SrPt5P3 (#111) by ML-r²SCAN => imaginary part of the interband dielectric function at 3 eV 12.4
Sr2AlSn2 (#12) by ML-r²SCAN => imaginary part of the interband dielectric function at 3 eV 15.3
Hf3Al9In6Co12Hg2 (#47) by ML-r²SCAN => imaginary part of the interband dielectric function at 3 eV 14.8
Hf4ZnC2Bi (#187) by ML-r²SCAN => imaginary part of the interband dielectric function at 3 eV 9.8
Sr2Zn3In (#8) by ML-r²SCAN => imaginary part of the interband dielectric function at 3 eV 8.8
NdPdY (#198) by ML-r²SCAN => imaginary part of the interband dielectric function at 3 eV 9.6
PtZn14Al (#38) by ML-r²SCAN => imaginary part of the interband dielectric function at 3 eV 15.1
CaNbPt2Ga (#119) by ML-r²SCAN => imaginary part of the interband dielectric function at 3 eV 13.1